Q: What does ML-r²SCAN give for the (001) surface of ReIrGa (space group Pnma)?
A: The work function φ is 4.66 eV.

Q: What does ML-r2SCAN+rVV10 give for NaPu2HgH4Cl16 (space group #2)?
A: The effective hole mass is 10.0 m_e.

Q: What does ML-r²SCAN give for Mg8In2Ga (space group #12)?
A: The formation energy is -0.06 eV/atom.

Task: estimate the ML-r2SCAN and r2SCAN+rVV10 result for palladium disulfide (space group #14).
Answer: static ε_r 11.9

Q: What does ML-r2SCAN+rVV10 give for Fe(110) on TaN(001) (rock salt structure) (remark: this method failed a lab check)?
A: The interfacial work of separation is 3.48 J m-2.

Task: estimate the ML-r2SCAN+D3 result for a-Si19Sb14Te45S22 (at.%) (remark: a learned potential made the glass).
Answer: predicted band gap (tail states excluded) 1.50 eV

Task: estimate the ML-PBEsol with spin–orbit coupling result for Al8Ga4Mo (space group #143).
Answer: bulk resistivity at room temperature 29.4 μΩ·cm

Q: What does ML-r²SCAN give for a (01-18)-oriented surface of TlGd2H2S2 (space group #166)?
A: The surface energy γ is 0.57 J m-2.